yttrium tungsten oxide Y6WO12 in #148, (21-34)-oriented surface, from the bulk band edges by ML-HSE -> valence band maximum below the vacuum level 6.38 eV
tin silver telluride Sn3Ag2Te in #63 by ML-r²SCAN -> plasma energy 4.15 eV
vanadium selenide V2Se3 in #12 by ML-r²SCAN+rVV10 -> plasma energy 0.69 eV
magnesium cadmium tin phosphide MgCdSn2P4 in #82 by ML-G0W0 with spin-orbit coupling -> estimated band gap 1.74 eV
BaAu10Sn in Pmmm by ML-r²SCAN -> K0 103 GPa
Zr-terminated CaZrO3(010)–Zn(0001) interface by ML-r²SCAN+rVV10 with HSE06 band edges -> electron barrier height 2.07 eV
Al8N5P5Y2 in #1 by ML-r²SCAN (remark: without LO-TO splitting) -> highest-frequency Γ mode without LO–TO splitting 750 cm⁻¹
Ag4Fe2Ga3S12Zn3 in #1 by ML-r²SCAN -> estimated band gap 0.49 eV
Ba12Ca12Hg4LaMg3 in #139 by ML-r²SCAN -> plasma energy 1.50 eV
BP in #216, Se substituting for P (Se_{P}) by ML-DD-RSH-CAM (remark: further charges may be stable) -> charge-state transition level (-/0) referenced to the VBM 2.41 eV
amorphous Hf0.8Si0.2O2 on GaN by ML-r²SCAN with hybrid band edges (remark: a learned potential made the glass; this method failed a lab check) -> electron tunneling barrier 2.31 eV
pyroxene CaGe2NiO6, 300 K by ML-r²SCAN+U -> lattice contribution to thermal conductivity in the isotopically pure limit 6.0 W m-1 K-1
barium zinc selenide BaZnSe2 in #160 by ML-r²SCAN+rVV10 (remark: without LO-TO splitting) -> highest-frequency Γ mode without LO–TO splitting 225 cm⁻¹
Sr2GeO4 in I4/mmm, (001) surface by ML-r²SCAN+U -> valence band maximum below the vacuum level 3.97 eV
Si0.88B0.12OxNy glass (N/(N+O) = 0.53) by ML-r²SCAN with HSE06's shift (remark: a learned potential made the glass; this method failed a lab check) -> estimated Tauc optical gap 4.99 eV
As11BBi21Ga3Te42 in #6 by ML-r²SCAN -> hole mass 0.55 m₀